Estimated by a model fitted to DFT

## zinc-blende GaAs, silicon-oxygen pair (Si_As–O_i)
estimated hybrid DFT (HSE06) results
binding energy (positive if they attract) (Si_As(-1) + O_i(0) → Si_As–O_i(-1)): 0.37 eV

## monoclinic HfO2 (P21/c), vacancy of Hf next to interstitial K
ML-predicted hybrid DFT (HSE06) results
binding energy (positive if they attract) (between neutral defects): 6.07 eV

## B4 ZnO, germanium-yttrium pair (Ge_Zn–Y_Zn)
estimated hybrid DFT (HSE06) results
binding energy (positive if they attract) (Ge_Zn(0) + Y_Zn(+1) → Ge_Zn–Y_Zn(+1)): 0.2 eV

## theta-Al2O3, complex formed by a tin-for-aluminum substitution and an interstitial vanadium atom
ML-estimated hybrid DFT (HSE06) results
binding energy (positive if they attract) (Sn_Al(-1) + vanadium_i(+1) → Sn_Al–vanadium_i(0)): 1.48 eV

## 4H-SiC (P63mc, #186), fluorine-copper pair (F_C–Cu_i)
ML-hybrid DFT (HSE06) results
binding energy (positive if they attract) (F_C(+1) + Cu_i(0) → F_C–Cu_i(+1)): 1.68 eV

## cubic In2O3, molybdenum-strontium pair (Mo_In–Sr_In)
estimated hybrid DFT (HSE06) results
binding energy (positive if they attract) (between neutral defects): 2.66 eV

## wurtzite GaN, beryllium-nitrogen pair (Be_Ga–N_i)
ML-hybrid DFT (HSE06) results
binding energy (positive if they attract) (Be_Ga(-1) + N_i(0) → Be_Ga–N_i(-1)): 0.94 eV